amorphous Hf86Ca14 oxide
functional: ML-r2SCAN
remark: a learned potential made the glass
ε<sub>s</sub>: 18

Zn<sub>0.84</sub>Lu<sub>0.11</sub>Ga<sub>0.05</sub>O<sub>1.08</sub> glass
functional: ML-r2SCAN
remark: a learned potential made the glass
ε<sub>s</sub>: 13

Hf<sub>0.82</sub>Sn<sub>0.14</sub>Zn<sub>0.04</sub>O<sub>1.96</sub> glass
functional: ML-r2SCAN
remark: a learned potential made the glass
ε<sub>s</sub>: 18

Sn<sub>0.56</sub>Hf<sub>0.36</sub>La<sub>0.08</sub>O<sub>1.96</sub> glass
functional: ML-r2SCAN
remark: a learned potential made the glass
ε<sub>s</sub>: 17

In<sub>0.35</sub>C<sub>0.26</sub>N<sub>0.28</sub>H<sub>0.11</sub> glass (mass density 2.811 g cm⁻³)
functional: ML-r2SCAN
remark: a learned potential made the glass
ε<sub>s</sub>: 17

Li<sub>0.84</sub>C<sub>0.06</sub>H<sub>0.1</sub> glass (mass density 2.200 g cm⁻³)
functional: ML-r2SCAN
remark: a learned potential made the glass
ε<sub>s</sub>: 12

amorphous Ge21As21Hf38S20
functional: ML-r2SCAN
remark: a learned potential made the glass
ε<sub>s</sub>: 19

Si<sub>0.95</sub>Y<sub>0.05</sub>O<sub>1.975</sub> glass
functional: ML-r2SCAN
remark: a learned potential made the glass
ε<sub>s</sub>: 4.2

Hf<sub>0.72</sub>Ta<sub>0.23</sub>Nb<sub>0.05</sub>O<sub>2.14</sub> glass
functional: ML-r2SCAN
remark: a learned potential made the glass
ε<sub>s</sub>: 19

SiZrO<sub>x</sub>N<sub>y</sub> glass (Si:Zr = 97:3, O:N = 29:71)
functional: ML-r2SCAN
remark: a learned potential made the glass
ε<sub>s</sub>: 8

amorphous W57In18Zr18Zn7 oxide
functional: ML-r2SCAN
remark: a learned potential made the glass
ε<sub>s</sub>: 12

Na<sub>0.35</sub>Si<sub>0.33</sub>Al<sub>0.32</sub>O<sub>1.315</sub> glass
functional: ML-r2SCAN
remark: a learned potential made the glass
ε<sub>s</sub>: 6.2

amorphous Al47Sr24Si18Hf11 oxynitride with 22% N
functional: ML-r2SCAN
remark: a learned potential made the glass
ε<sub>s</sub>: 11

B<sub>0.55</sub>Mg<sub>0.24</sub>K<sub>0.15</sub>Zr<sub>0.06</sub>O<sub>1.26</sub> glass
functional: ML-r2SCAN
remark: a learned potential made the glass
ε<sub>s</sub>: 6.6

Ta<sub>0.45</sub>Si<sub>0.42</sub>W<sub>0.13</sub>O<sub>2.355</sub> glass
functional: ML-r2SCAN
remark: a learned potential made the glass
ε<sub>s</sub>: 9

amorphous Zr52Pt27Al11Si10 oxynitride with 9% N
functional: ML-r2SCAN
remark: a learned potential made the glass
ε<sub>s</sub>: 18

B<sub>0.53</sub>Si<sub>0.21</sub>Zn<sub>0.18</sub>Hf<sub>0.08</sub>O<sub>1.555</sub> glass
functional: ML-r2SCAN
remark: a learned potential made the glass
ε<sub>s</sub>: 5.9

amorphous Si48Sn39Ge13 oxide
functional: ML-r2SCAN
remark: a learned potential made the glass
ε<sub>s</sub>: 7.4

Ni<sub>0.7</sub>N<sub>0.3</sub> glass (mass density 2.270 g cm⁻³)
functional: ML-r2SCAN
remark: a learned potential made the glass
ε<sub>s</sub>: 16

W<sub>0.77</sub>Mg<sub>0.23</sub>O<sub>2.54</sub> glass
functional: ML-r2SCAN
remark: a learned potential made the glass
ε<sub>s</sub>: 10

Si<sub>0.57</sub>Al<sub>0.31</sub>Sr<sub>0.12</sub>O<sub>1.725</sub> glass
functional: ML-r2SCAN
remark: a learned potential made the glass
ε<sub>s</sub>: 6.0

amorphous Zr75Se25 oxide
functional: ML-r2SCAN
remark: a learned potential made the glass
ε<sub>s</sub>: 19

Si<sub>0.97</sub>Na<sub>0.03</sub>O<sub>1.955</sub> glass
functional: ML-r2SCAN
remark: a learned potential made the glass
ε<sub>s</sub>: 4.0

amorphous Ta84Ba10Nb6 oxide
functional: ML-r2SCAN
remark: a learned potential made the glass
ε<sub>s</sub>: 19